* GePb2Se3 in Immm: ML-r2SCAN shifted to the HSE06 gap + SOC predicted energy difference ΔE (absorption onset minus band gap) 0.144 eV
* Fm-3m CdO(100) on F-43m BP(100): ML-r2SCAN+rVV10 interface dipole -1.61 eV
* La6S2Se3Ta in C2/m: ML-r2SCAN+rVV10 rms electron group velocity at EF 3.62 ×10⁵ m/s
* Ag3AlIn7NiS14 in P1: ML-r2SCAN Poisson coefficient 0.353
* B4ThW in Cmmm: ML-r2SCAN imaginary permittivity ε″ at 633 nm 14.7
* Rb2Na15Tl2Cl12F9 in P21/m: ML-r2SCAN+rVV10 predicted smallest direct band-gap energy Eg,dir 1.95 eV
* GdPdSb in P63mc: ML-r2SCAN ρλ product along the best axis 163 ×10⁻¹⁶ Ω m²
* BaSr3CuSb3O12 in Cc: ML-r2SCAN Poisson coefficient 0.289